These calculated values have been blurred a little, so none is exact

| formula | system | functional | remark | result |
|---|---|---|---|---|
| α-Al2O3 | Ti-on-Al substitution and substitutional C on the Al site side by side | approximate HSE06 | C_Al–Ti_Al(0) has rearranged away from the named sites | binding energy (positive if they attract) (between neutral defects) 0.99 eV |
| polar orthorhombic HfO2 | magnesium on the hafnium site paired with nitrogen at an oxygen site | approximate HSE06 | Mg_Hf–N_O(-1) has rearranged away from the named sites; the host may rearrange around Mg_Hf–N_O(-1) | defect-pair binding energy for Mg_Hf(-2) + N_O(+1) → Mg_Hf–N_O(-1) 0.58 eV |